Output of a DFT surrogate for real and hypothetical materials:

At the ML-r2SCAN meta-GGA level, BrMgZn4Al2 [R-3m] shows a solar absorptance α$_s$ (opaque) of 26 %.